Machine-learning estimates, not calculations

crystal	functional	work of separation [J m-2]
I4/m Nb21S8(100) on I4/mmm In(101)	estimated r2SCAN+rVV10	2.14
orthorhombic Sr2Sn(100)/hexagonal ZnO(10-10) interface	estimated r2SCAN+rVV10	1.61